Estimated by a model fitted to DFT

{"compound": "film of BaAg₂ (112) on PrMg₂ (100)", "method": "surrogate r²SCAN+rVV10", "work per unit area to separate the interface into two free surfaces [J/m²]": 1.54}
{"compound": "film of Ru (101̄1) on LuMg (111)", "method": "surrogate r²SCAN+rVV10", "work per unit area to separate the interface into two free surfaces [J/m²]": 3.96}
{"compound": "film of Na (110) on ZnAl₂S₄ (110)", "method": "surrogate r²SCAN+rVV10", "remark": "this method failed a lab check: work of separation", "work per unit area to separate the interface into two free surfaces [J/m²]": 0.85}
{"compound": "film of rhombohedral LaAlO₃ (011̄2) on Xe (111)", "method": "surrogate r²SCAN+rVV10", "work per unit area to separate the interface into two free surfaces [J/m²]": 0.24}
{"compound": "film of Ag (110) on Li₃Sb (110)", "method": "surrogate r²SCAN+rVV10", "remark": "this method failed a lab check: work of separation", "work per unit area to separate the interface into two free surfaces [J/m²]": 1.25}
{"compound": "Al₃Sc (111)–K-terminated KMgF₃ (001) interface", "method": "surrogate r²SCAN+rVV10", "remark": "this method failed a lab check: a work of adhesion's change between two substrates", "reversible work per unit area to separate the interface into two free surfaces [J/m²]": 0.32}
{"compound": "Pm-3m YB6(110) on Pa-3 PtAs2(100)", "method": "surrogate r²SCAN+rVV10", "remark": "this method failed a lab check: work of separation", "work per unit area to separate the interface into two free surfaces [J/m²]": 2.06}
{"compound": "P-3m1 Ag2F(10-10) on Im-3m Mo(111)", "method": "surrogate r²SCAN+rVV10", "work per unit area to separate the interface into two free surfaces [J/m²]": 2.71}